Rough figures, taken from calculations and perturbed at random.

Within the approximate r2SCAN approximation, the Gibbs free energy of grain boundary segregation for In in an hcp Co matrix (T = 600 K) takes the value about -0.77 eV.
Estimated Gibbs free energy of grain boundary segregation for P in the Ti matrix (T = 600 K) (approximate r2SCAN): -0.79 eV.
With approximate r2SCAN, the Gibbs free energy of grain boundary segregation for Fe in the W matrix (T = 600 K) is about -0.8 eV.
At the approximate r2SCAN level, the Gibbs free energy of grain boundary segregation for Zr in Au at 450 K is -0.3 eV.
In the case of As in the Ti matrix (T = 900 K), the Gibbs free energy of grain boundary segregation from approximate r2SCAN is about -0.18 eV.
As for Ir in the Pt matrix (T = 450 K), the Gibbs free energy of grain boundary segregation with approximate r2SCAN comes out at about 0.2 eV.
Approximate r2SCAN Gibbs free energy of grain boundary segregation for Pb in the Ti matrix (T = 600 K): about -0.5 eV.
Approximate r2SCAN Gibbs free energy of grain boundary segregation for B in the Ta matrix (T = 550 K): about -3.04 eV.
Q: What is the approximate r2SCAN Gibbs free energy of grain boundary segregation for Hf in the W matrix (T = 900 K)? A: -0.6 eV.
